Calculated results with some random noise added

Q: What does approximate r2SCAN give for migration of the As interstitial in hafnium oxide HfO2 (Pca21, No. 29) (polar orthorhombic, -1 charge state)?
A: The migration barrier Em in the [1 0 0] direction is 0.69 eV.